Learned estimates of DFT results for known or invented materials (not simulated directly):

At the ML-DFT-HSE06 level, RbPrTe$_4$ (P4/nbm, #125) (remark: 4f levels left out) shows an estimated bandgap energy of 0.80 eV.
At the ML-DFT-r2SCAN level, Y3Hf2Zr3N2 (P-3m1) (remark: without LO-TO splitting) shows a top zone-centre optical mode of 451 1/cm.
At the ML-r2SCAN with hybrid band edges level, amorphous Sc$_2$Zr$_2$O$_7$ on a MoTe$_2$ monolayer substrate (remark: a learned potential made the glass; this method failed a lab check) shows a conduction-edge offset (Sc$_2$Zr$_2$O$_7$ minus MoTe$_2$) of 1.80 eV.
At the ML-r2SCAN+U level, KSrCoO$_4$ (P$\bar{1}$, #2) (remark: without LO-TO splitting) shows a top zone-centre optical mode of 800 1/cm.
At the ML-DFT-r2SCAN level, Hf21Zr3B4Te7S (P-62m) shows an estimated bandgap energy of 0.00 eV.
According to ML-r2SCAN+rVV10, Lu$_3$Li$_3$Bi$_4$ (I$\bar{4}$3d, #220) (calculated at 300 K) has an isotopically pure lattice thermal conductivity of 1.90 W m-1 K-1.
According to ML-DFT-r2SCAN, a neutral Sr monovacancy in Sr$_6$NiAs$_6$PtAu$_3$ (P$\bar{6}$m2, #187) (Sr-rich) has an energy of formation of 4.28 eV.
At the ML-r2SCAN+rVV10 level, amorphous Al80Si17Ta3 oxynitride with 14% N (remark: a learned potential made the glass) shows a density (d) of 3.30 g cm⁻³.
At the ML-DFT-HSE06 level, Sc on Hf's site in Ba3HfF10 (Cmcm) (remark: further charges may be stable) shows a (−/0) CTL above the VBM of 1.60 eV.
At the ML-DFT-r2SCAN level, the Pd_Ga + Ga_Pd antisite pair in ScPdGa (Cmcm, #63) (charge: 0) shows an antisite pair formation energy (nearby sites) of 0.95 eV.
According to ML-r2SCAN+rVV10, CsWO$_3$(1 0 0) surface (Pm$\bar{3}$m, #221) has a surface formation energy of 0.86 J m-2.
At the ML-DFT-r2SCAN level, the a-SiO$_2$/a-HfO$_2$ interface with ScO_x interlayer (Sc dose 10.9×10¹⁴ cm⁻²) (remark: a learned potential made the glass; this method failed a lab check; the HfO2 is largely crystalline) shows a gate threshold voltage shift of -0.118 V.
According to ML-DFT-r2SCAN, Al alloyed with Te (T = 850 K) has an intergranular segregation free energy of -1.07 eV.
At the ML-DFT-r2SCAN level, an isolated Al impurity in Pt shows an enthalpy of solution from the pure element of -2.96 eV.
According to ML-r2SCAN+rVV10, a TiSi$_2$(001) (Fddd)/tetragonal La$_2$Pd$_2$O$_5$(100) stack (remark: this method failed a lab check) has a work of separation per unit area of 2.25 J m-2.
According to an ML model of a dielectric-dependent hybrid with spin–orbit coupling, NaSbO₃/LaGaO₃ grown on BiAl₀.₇₅Ga₀.₂₅O₃(001) (remark: this method failed a lab check) has a conduction band offset E$_c$(LaGaO$_3$) − E$_c$(NaSbO$_3$) of 2.70 eV.
According to ML-r2SCAN+rVV10 with HSE06 band edges, the cubic GaSb(110)/cubic Ge(110) interface has a valence band offset E$_v$(GaSb) − E$_v$(Ge) of -0.21 eV.
According to ML-r2SCAN+rVV10, Ra and Ca on each other's sites in Ra2Ca2Bi2S (I4/mmm) (charge: 0) has an antisite pair formation energy (nearby sites) of 1.89 eV.
According to ML-DFT-r2SCAN, Ca$_3$Co$_2$Sn$_2$N$_3$ (I4/mmm, #139) has a bulk modulus B$_0$ of 88 GPa.
According to ML-r2SCAN+rVV10, P63/mcm Ta5N6(0001) on Pm-3m YZn(110) (remark: this method failed a lab check) has a work of separation per unit area of 2.90 J m-2.
At the ML-DFT-r2SCAN level, an amorphous SiO$_2$/HfO$_2$ gate stack with 50% Ga–50% Th oxide dipole layer (remark: a learned potential made the glass; this method failed a lab check; the HfO2 is largely crystalline) shows a gate threshold voltage shift of -0.144 V.
According to ML-HSE06 with spin–orbit coupling, the AlAs–Al$_{0.5}$Ga$_{0.5}$As$_{0.25}$P$_{0.75}$ heterointerface, coherently strained to (001)-oriented GaAs (remark: this method failed a lab check) has a conduction band offset E$_c$(Al$_{0.5}$Ga$_{0.5}$As$_{0.25}$P$_{0.75}$) − E$_c$(AlAs) of -0.10 eV.
At the ML-DFT-r2SCAN level, Na$_2$Sn$_2$Se$_5$ (Cmcm, #63) shows an ε$_s$ of 13.6.
According to ML-DFT-PBEsol, Ti2ReCo2Ir (P4/mmm) has a bulk modulus B$_0$ of 251 GPa.